{"compound": "silicon(111) with a Sc2Pt overlayer, with Ag segregated at the interface", "method": "ML-DFT-r2SCAN", "γ_int [J/m2]": 0.2}